## Fm-3m Ag(111) on Pnnm PtGe2(010)
ML-r2SCAN+rVV10 results
remark: this method failed a lab check
W_sep: 1.89 J/m²

## Pt (100) [Fm-3m]/Sc3InN (100) [Pm-3m]
ML-r2SCAN+rVV10 results
remark: this method failed a lab check
W_sep: 4.95 J/m²

## Al (111) [Fm-3m]/PbO (100) [Pbcm]
ML-r2SCAN+rVV10 results
remark: this method failed a lab check
W_sep: 0.38 J/m²

## TaVO5 (101) [Pnma]/InN (10-10) [P6_3mc]
ML-r2SCAN+rVV10 results
remark: this method failed a lab check
W_sep: 1.04 J/m²

## YSi2 (001) [I4_1/amd]/TeO2 (100) [P4_12_12]
ML-r2SCAN+rVV10 results
remark: this method failed a lab check
W_sep: 1.68 J/m²

## Ni3P (110) [I-4]/SnSe (100) [Pnma]
ML-r2SCAN+rVV10 results
remark: this method failed a lab check
W_sep: 1.03 J/m²

## InSe (0001) [P-6m2]/ZrO2 (111) [Fm-3m]
ML-r2SCAN+rVV10 results
remark: this method failed a lab check
W_sep: 0.32 J/m²

## LaRh (010) [Cmcm]/Y2Ti2O7 (100) [Fd-3m]
ML-r2SCAN+rVV10 results
remark: this method failed a lab check
W_sep: 1.50 J/m²

## F-43m BeS(111)B on R-3m Ba3V2O8(0001)
ML-r2SCAN+rVV10 results
remark: this method failed a lab check
W_sep: 1.21 J/m²

## Fd-3m Si(100) on Fm-3m SrS(100)
ML-r2SCAN+rVV10 results
remark: this method failed a lab check
W_sep: 0.78 J/m²

## C (0001) [P6_3/mmc]/RuTe2 (001) [P2_1/m]
ML-r2SCAN+rVV10 results
remark: this method failed a lab check
W_sep: 0.30 J/m²

## Zr2Ni (211) [I4/mcm]/In (110) [I4/mmm], coincidence cell 3
ML-r2SCAN+rVV10 results
remark: this method failed a lab check
W_sep: 2.63 J/m²

## Ag (110) [Fm-3m]/Fe (110) [Im-3m], coincidence cell 2
ML-r2SCAN+rVV10 results
remark: this method failed a lab check
W_sep: 2.79 J/m²

## W2B (001) [I4/mcm]/ZnSe (100) [F-43m]
ML-r2SCAN+rVV10 results
remark: this method failed a lab check
W_sep: 2.71 J/m²

## LiBr (100) [Fm-3m]/ScN (100) [Fm-3m]
ML-r2SCAN+rVV10 results
remark: this method failed a lab check
W_sep: 0.46 J/m²

## Nb (110) [Im-3m]/Mg2PN3 (100) [Cmc2_1]
ML-r2SCAN+rVV10 results
remark: this method failed a lab check
W_sep: 1.67 J/m²